Estimates from a network trained on simulations for known or invented materials (not first-principles results):

* a-Si<sub>15</sub>Ta<sub>11.1</sub>Al<sub>6.5</sub>O<sub>67.4</sub>: ML-r2SCAN (remark: a learned potential made the glass) predicted gap with tail states 3.78 eV